Estimated by a model fitted to DFT

{"compound": "P63/mmc Lu(0001) on Fdd2 Sr3P4(100)", "method": "ML-r2SCAN+rVV10", "remark": "this method failed a lab check: work of separation", "work of separation [J/m²]": 2.27}
{"compound": "Al(100) (Fm-3m)/Ag2ZnSnS4(110) (I-42m) stack", "method": "ML-r2SCAN+rVV10", "remark": "this method failed a lab check: work of separation", "work of separation [J/m²]": 1.25}
{"compound": "MoO2(100) (P4_2/mnm)/Ni3Si(110) (Pm-3m) stack", "method": "ML-r2SCAN+rVV10", "work of separation [J/m²]": 2.19}
{"compound": "Hf2S(0001) (P6_3/mmc)/AlF3(11-20) (R-3c) stack", "method": "ML-r2SCAN+rVV10", "remark": "this method failed a lab check: work of separation", "work of separation [J/m²]": 1.33}
{"compound": "Fm-3m ThSe(100) on P63/mmc Ru(0001)", "method": "ML-r2SCAN+rVV10", "work of separation [J/m²]": 2.8}
{"compound": "LaBi(100) (Fm-3m)/Re(0001) (P6_3/mmc) stack", "method": "ML-r2SCAN+rVV10", "work of separation [J/m²]": 2.26}
{"compound": "Fe(110) (Im-3m)/BeSe(100) (F-43m) stack", "method": "ML-r2SCAN+rVV10", "remark": "this method failed a lab check: work of separation", "work of separation [J/m²]": 1.5}
{"compound": "Mo(111) (Im-3m)/BAs(111)B (F-43m) stack", "method": "ML-r2SCAN+rVV10", "remark": "this method failed a lab check: work of separation", "work of separation [J/m²]": 3.62}
{"compound": "Pt(111) on Ta2C(01−12) (anti-CdI2 structure)", "method": "ML-r2SCAN+rVV10", "remark": "this method has passed no lab check, and failed one on pairs that react", "work of separation [J/m²]": 5.04}
{"compound": "P3121 Te(10-10) on P-3m1 MgBe2N2(10-11)", "method": "ML-r2SCAN+rVV10", "work of separation [J/m²]": 0.41}
{"compound": "NiAs(10-10) (P6_3/mmc)/Ta3Al2C(110) (P4_132) stack", "method": "ML-r2SCAN+rVV10", "work of separation [J/m²]": 2.91}
{"compound": "TiAl3(112) (I4/mmm)/Pd4S(110) (P-42_1c) stack", "method": "ML-r2SCAN+rVV10", "work of separation [J/m²]": 3.97}
{"compound": "Rh(111) on a zinc blende-structured SiC(110) substrate", "method": "ML-r2SCAN+rVV10", "remark": "this method failed its lab check", "work of separation [J/m²]": 4.02}
{"compound": "Ni3Sn4(100) (C2/m)/PtGe2(010) (Pnnm) stack", "method": "ML-r2SCAN+rVV10", "work of separation [J/m²]": 2.37}
{"compound": "CuSbS2(001) (Pnma)/YCuS2(100) (Pnma) stack", "method": "ML-r2SCAN+rVV10", "work of separation [J/m²]": 0.69}
{"compound": "Pt(111) (Fm-3m)/PbS(100) (Fm-3m) stack", "method": "ML-r2SCAN+rVV10", "remark": "this method failed a lab check: work of separation", "work of separation [J/m²]": 1.85}